Properties predicted by machine learning for possibly hypothetical materials.

* BaSiN2(010) (Cmce) contacted by Zr5Te4(110) (I4/m): ML-r²SCAN+rVV10 with HSE06 band edges (remark: this method failed a lab check) electron barrier height 3.3 eV
* ZrO2(001) (P42/nmc) contacted by Ta4N5(100) (I4/m), fit 2: ML-r²SCAN+rVV10 with HSE06 band edges (remark: this method failed a lab check) electron barrier height 1.0 eV
* CdO(100) (Fm-3m) contacted by VIr3(100) (Pm-3m): ML-r²SCAN+rVV10 with HSE06 band edges (remark: this method failed a lab check) electron barrier height -1.1 eV
* Pnma SrNbO3(101) on P63/mmc MoSe2(0001): ML-r²SCAN+rVV10 with HSE06 band edges (remark: this method failed a lab check) electron barrier height 0.4 eV
* SrS(100) (Fm-3m) contacted by HoRh(110) (Pm-3m): ML-r²SCAN+rVV10 with HSE06 band edges (remark: this method failed a lab check; 4f levels left out) electron barrier height 0.4 eV
* InGaO3(0001) (P63/mmc) contacted by PtTe(0001) (R-3m): ML-r²SCAN+rVV10 with HSE06 band edges (remark: this method failed a lab check) electron barrier height 0.2 eV
* P4/mmm FePd(001) on Fm-3m CaS(100): ML-r²SCAN+rVV10 with HSE06 band edges (remark: this method failed a lab check) electron barrier height 0.7 eV
* AlGa3N4(010) (Cm) [wurtzite (11-20)] contacted by CoSi(100) (P213): ML-r²SCAN+rVV10 with HSE06 band edges (remark: this method failed a lab check) electron barrier height 1.4 eV
* CaIn2P2(10-10) (P63/mmc) contacted by Y2C3(110) (I-43d): ML-r²SCAN+rVV10 with HSE06 band edges (remark: this method failed a lab check) electron barrier height 1.1 eV
* I4/mmm In(101) on I4/mmm Ba2PbO4(101): ML-r²SCAN+rVV10 with HSE06 band edges (remark: this method failed a lab check) electron barrier height -0.2 eV
* BaZrO3(100) (Pm-3m) contacted by NdMg2(110) (Fd-3m): ML-r²SCAN+rVV10 with HSE06 band edges (remark: this method failed a lab check; 4f levels left out) electron barrier height 0.4 eV
* MgGeAs2(100) (I-42d) contacted by Ag(110) (Fm-3m): ML-r²SCAN+rVV10 with HSE06 band edges (remark: this method failed a lab check) electron barrier height 0.9 eV